## Li4Br3Cl (space group Pmn21)
ML-r²SCAN results
remark: without LO-TO splitting
highest optical phonon frequency at Γ: 400 cm-1

## amorphous Co54Si46
ML-r²SCAN results
remark: a learned potential made the glass
density: 6.74 g cm⁻³

## TaCr2/InAlP2(001) Schottky junction
ML-r²SCAN with HSE06 band edges results
remark: this method failed a lab check
n-type barrier height: 1.06 eV

## VN(SN4) (space group Pnma)
ML-r²SCAN+rVV10 results
remark: without LO-TO splitting
highest optical phonon frequency at Γ: 2162 cm-1